Properties predicted by machine learning for known or invented materials.

a monoclinic In₆S₇(100)/tetragonal KrF₂(101) heterostructure was studied in ML-r2SCAN+rVV10 with HSE06 band edges, where its valence band offset of the film with respect to the substrate equals 3.21 eV. A single nickel impurity atom in W (wolfram) was studied in ML-r2SCAN, where its heat of solution ΔH_sol from the pure element equals 1.28 eV. RbInBr4 (Pmc21) was studied in ML-DD-r2SCANH with spin-orbit coupling, where its estimated band-gap energy equals 5.43 eV. monoclinic LiPO₃ (lithium metaphosphate) (#14) was studied in ML-r2SCAN, where its κ_L (avg., isotopically pure, 300 K, r2SCAN-BTE) equals 2.51 W/m-K.